{"formula": "CdHgSn2P4 (100)", "sg": "I-4", "xc": "ML-r2SCAN+rVV10", "ionization potential [eV]": 5.21}
{"formula": "NaCdSbS3 (11-1)", "sg": "C2/c", "xc": "ML-r2SCAN+rVV10", "ionization potential [eV]": 5.13}
{"formula": "RbNpO4 (111)", "sg": "P21/c", "xc": "ML-r2SCAN", "ionization potential [eV]": 5.93}
{"formula": "Sr2La2Ge2O9", "sg": "P31", "case": "(10-11) surface", "xc": "ML-r2SCAN", "ionization potential [eV]": 5.29}
{"formula": "LiAlGeSe4", "sg": "Pc", "case": "(001) surface", "xc": "ML-r2SCAN", "ionization potential [eV]": 6.08}
{"formula": "Ba2CrNpS6", "sg": "C2/m", "case": "(10-1) surface", "xc": "ML-r2SCAN", "ionization potential [eV]": 5.28}
{"formula": "CaInBr3 (0001)", "sg": "R3m", "xc": "ML-r2SCAN+rVV10", "ionization potential [eV]": 6.33}
{"formula": "Mg6CdHf(BO3)6", "sg": "R-3", "case": "(0001) surface", "xc": "ML-r2SCAN", "ionization potential [eV]": 6.12}
{"formula": "Cd10CoTe8Se2S (11-20)", "sg": "R3m", "xc": "ML-r2SCAN+rVV10", "ionization potential [eV]": 5.53}
{"formula": "RbTlO (100)", "sg": "C2/m", "xc": "ML-r2SCAN", "ionization potential [eV]": 3.74}
{"formula": "Ga5Se6S4 (10-1)", "sg": "P-1", "xc": "ML-r2SCAN+rVV10", "ionization potential [eV]": 5.63}
{"formula": "Na2CuPd2O6 (201)", "sg": "C2/m", "xc": "ML-r2SCAN+U", "ionization potential [eV]": 4.88}